Machine-learning estimates for real and hypothetical materials (not simulated directly)

BNH (P21/c), (100)-oriented surface by ML-r²SCAN => VBM depth below vacuum 5.44 eV
KScPt5Ge2 (P4/mmm) by ML-r²SCAN => modulus of rigidity (G) 40.2 GPa
I41md NbP(001) on I-42m Zr3GeO8(001) by ML-r²SCAN+rVV10 with HSE06 band edges (remark: this method failed a lab check) => electron Schottky barrier 1.39 eV
GaN(0001) covered by Zr2Si by ML-r²SCAN with HSE06 band edges (remark: this method failed a lab check) => electron Schottky barrier 0.54 eV
Cu2ZnSnS4 (I-42m), Ni on Cu's site, in the growth that favours it most by ML-r²SCAN with HSE06 band edges (remark: further charges may be stable) => formation energy for E_F in the middle of the band gap 0.57 eV
GeCuTl (P63mc) by ML-r²SCAN => electrical resistivity at 300 K 31.2 μΩ-cm
Gd2Bi4O9 (Cccm), (023) surface, from the bulk band edges by ML-r²SCAN => VBM depth below vacuum 4.83 eV
Pt2GeO6 (Pnnm) by ML-r²SCAN => B_0 239 GPa